Estimated by a model fitted to DFT

We ran surrogate r2SCAN+rVV10 on Cu2ZnSiTe4(001) [I-42m] with a NbIr(100) [P4/mmm] overlayer (remark: this method failed a lab check: work of separation) and found that its interface separation energy is 2.1 J/m². We ran surrogate r2SCAN+rVV10 on Imma BaAg2(112) on I4/mmm Pa(101) and found that its interface separation energy is 2 J/m².